Values estimated by a neural network for real and hypothetical materials

* GaN(0001)A [P6₃mc] on top of ZnGa₂O₄(100) [Fd3̄m]: ML-r²SCAN+rVV10 interface dipole -0.39 eV